Estimates for ideal, clean interfaces

## P6₃/mmc Zr₃Al₃C₅(0001) deposited on P-3m1 TiTe₂(0001)
estimated r2SCAN+rVV10 results
work per unit area to separate the interface into two free surfaces: 1.44 J m-2

## Fm-3m Ag(100) deposited on Cmcm TiSi₂(001)
estimated r2SCAN+rVV10 results
work per unit area to separate the interface into two free surfaces: 2.06 J m-2

## P6₃mc AlN(10-10) deposited on Cmce KO(111)
estimated r2SCAN+rVV10 results
work per unit area to separate the interface into two free surfaces: 0.67 J m-2

## Pm-3m MgAg(100) deposited on P6₃/mcm Zr₅Si₃(10-10)
estimated r2SCAN+rVV10 results
work per unit area to separate the interface into two free surfaces: 2.76 J m-2

## Pnma LaCrO₃(100) deposited on Pmc2₁ AlGaN₂(100) [wurtzite (11-20)]
estimated r2SCAN+rVV10 results
work per unit area to separate the interface into two free surfaces: 2.79 J m-2

## Fddd SrN₆(001) deposited on Fm-3m CeO₂(111)
estimated r2SCAN+rVV10 results
work per unit area to separate the interface into two free surfaces: 0.59 J m-2

## Cmcm YSi(111) deposited on P2₁/c Pd₇Se₂(001)
estimated r2SCAN+rVV10 results
work per unit area to separate the interface into two free surfaces: 2.93 J m-2

## Fm-3m TiC(100) deposited on Pnma MoO₃(100)
estimated r2SCAN+rVV10 results
remark: this method failed a lab check: work of separation
work per unit area to separate the interface into two free surfaces: 0.68 J m-2

## Pmmn CuTe(001) deposited on P-1 Mg₂V₂O₇(010)
estimated r2SCAN+rVV10 results
remark: this method failed a lab check: work of separation
work per unit area to separate the interface into two free surfaces: 0.32 J m-2

## Pm-3m FeNi₃(110) deposited on P6/mmm TaB₂(10-11)
estimated r2SCAN+rVV10 results
work per unit area to separate the interface into two free surfaces: 3.77 J m-2

## I4₁/amd Sn(110) deposited on P4₂/nmc Nb₄O₅(201)
estimated r2SCAN+rVV10 results
work per unit area to separate the interface into two free surfaces: 1.24 J m-2

## P-3m1 Tm₂O₂S(0001) deposited on F-43m YNiBi(110)
estimated r2SCAN+rVV10 results
work per unit area to separate the interface into two free surfaces: 1.42 J m-2

## C2/m NiPS₃(001) deposited on Cmcm DyCl₃(021)
estimated r2SCAN+rVV10 results
work per unit area to separate the interface into two free surfaces: 0.18 J m-2

## Pm-3m FeCo(110) deposited on P6/mmm YGa₂(10-11)
estimated r2SCAN+rVV10 results
work per unit area to separate the interface into two free surfaces: 3.18 J m-2

## Cmcm CaTi₂O₄(010) deposited on P2₁2₁2 Pd₇Se₄(100)
estimated r2SCAN+rVV10 results
work per unit area to separate the interface into two free surfaces: 2.33 J m-2

## C2/m NbAs₂(001) deposited on P6₃/mmc MnSb(10-10)
estimated r2SCAN+rVV10 results
work per unit area to separate the interface into two free surfaces: 1.89 J m-2

## P4/mbm Hf₃Si₂(111) deposited on R-3m RbLuS₂(10-11)
estimated r2SCAN+rVV10 results
remark: this method failed a lab check: work of separation
work per unit area to separate the interface into two free surfaces: 1.23 J m-2

## Pnma Co₂Si(001) deposited on Pm-3m MgPd(100)
estimated r2SCAN+rVV10 results
work per unit area to separate the interface into two free surfaces: 3.13 J m-2

## Fm-3m Al(110) deposited on Pnnm FeSe₂(101)
estimated r2SCAN+rVV10 results
remark: this method failed a lab check: work of separation
work per unit area to separate the interface into two free surfaces: 1.32 J m-2

## B-terminated ReB₂(0001) (rhenium diboride type) with an Ir(111) overlayer
estimated r2SCAN+rVV10 results
remark: this method has passed no lab check, and failed one on pairs that react
reversible work per unit area to separate the interface into two free surfaces: 3.25 J m-2

## Pm-3n Mo3Ge(100) on Fm-3m Li2Te(110)
estimated r2SCAN+rVV10 results
remark: this method failed a lab check: work of separation
work per unit area to separate the interface into two free surfaces: 1.05 J m-2

## Pm-3m BaNbO₃(100) deposited on Fm-3m MgO(100)
estimated r2SCAN+rVV10 results
remark: this method failed a lab check: work of separation
work per unit area to separate the interface into two free surfaces: 2.14 J m-2

## Pm-3m SrHg(100) deposited on P-6m2 NbN(10-11)
estimated r2SCAN+rVV10 results
work per unit area to separate the interface into two free surfaces: 2.18 J m-2

## Pm-3m TiIr₃(110) deposited on Fm-3m K₂S(110)
estimated r2SCAN+rVV10 results
remark: this method failed a lab check: work of separation
work per unit area to separate the interface into two free surfaces: 1.48 J m-2

## Fd-3m ZrW2(110) on P4/mmm CoPt(101)
estimated r2SCAN+rVV10 results
work per unit area to separate the interface into two free surfaces: 4.5 J m-2

## Fm-3m HfN(100) deposited on P-3m1 MgCl₂(0001)
estimated r2SCAN+rVV10 results
remark: this method failed a lab check: work of separation
work per unit area to separate the interface into two free surfaces: 0.59 J m-2

## Fm-3m TiN(100) on Im-3m Cs(100)
estimated r2SCAN+rVV10 results
work per unit area to separate the interface into two free surfaces: 0.35 J m-2

## TiO2-terminated SrTiO₃(001) (cubic perovskite type) with a Ni(111) overlayer
estimated r2SCAN+rVV10 results
remark: this method failed a lab check: a work of adhesion's change between two substrates
reversible work per unit area to separate the interface into two free surfaces: 1.55 J m-2

## Ni₂B(101) (CuAl2 type) with a Co(0001) overlayer
estimated r2SCAN+rVV10 results
remark: this method has passed no lab check, and failed one on pairs that react
reversible work per unit area to separate the interface into two free surfaces: 4.15 J m-2

## P6₃/mmc Be(0001) deposited on P-3m1 TiSe₂(0001)
estimated r2SCAN+rVV10 results
work per unit area to separate the interface into two free surfaces: 0.41 J m-2

## Fm-3m Cu(111) deposited on P4/nmm BaHI(001)
estimated r2SCAN+rVV10 results
remark: this method failed a lab check: work of separation
work per unit area to separate the interface into two free surfaces: 0.43 J m-2

## Fm-3m Rh₂P(110) deposited on I-42d MgGeP₂(100)
estimated r2SCAN+rVV10 results
remark: this method failed a lab check: work of separation
work per unit area to separate the interface into two free surfaces: 2.07 J m-2